Estimated by a model fitted to DFT

crystal	functional	remark	interfacial work of separation [J/m2]
rhombohedral LiPb(01-12)/cubic YZn(111) interface	ML-predicted r2SCAN+rVV10	-	1.6
orthorhombic CaAg(001)/trigonal Si3N4(10-10) interface	ML-predicted r2SCAN+rVV10	this method failed a lab check: work of separation	2.5
P63/mcm Y5Si3(0001) on Fm-3m Al(100)	ML-predicted r2SCAN+rVV10	-	2.3
orthorhombic CaTi2O4(010)/orthorhombic MoP2(010) interface	ML-predicted r2SCAN+rVV10	-	1.9
P41212 MgAs4(101) on Pnma CaTiO3(010)	ML-predicted r2SCAN+rVV10	-	0.8
hexagonal Pd2Si(0001)/hexagonal NdGa2(0001) interface	ML-predicted r2SCAN+rVV10	-	2.9
hexagonal Dy(10-11)/orthorhombic Nb2B3(010) interface	ML-predicted r2SCAN+rVV10	-	3.3
tetragonal Hf3Ge2(110)/cubic Pt(111) interface	ML-predicted r2SCAN+rVV10	-	5.3
orthorhombic Cu2GeTe3(010)/cubic Ag(100) interface	ML-predicted r2SCAN+rVV10	-	1
cubic YMg(111)/cubic Cu(100) interface	ML-predicted r2SCAN+rVV10	-	2.4
cubic Pd(111)/tetragonal Mn2Au(001) interface	ML-predicted r2SCAN+rVV10	-	3.8
cubic Y2C3(110)/tetragonal TaRu(110) interface	ML-predicted r2SCAN+rVV10	-	2.8
Ti(0001) on LaPO4(001) (monazite structure)	ML-predicted r2SCAN+rVV10	this method failed a lab check: a work of adhesion's change between two substrates	1.5
I4/mmm In(101) on I41/a BaWO4(001)	ML-predicted r2SCAN+rVV10	this method failed a lab check: work of separation	0.4
TiO2-ended SrTiO3(001)–K(110) interface	ML-predicted r2SCAN+rVV10	this method failed a lab check: a work of adhesion's change between two substrates	1.2
I4/mcm Cr5B3(112) on Pmn21 Cu2CdSiS4(010)	ML-predicted r2SCAN+rVV10	this method failed a lab check: work of separation	2.2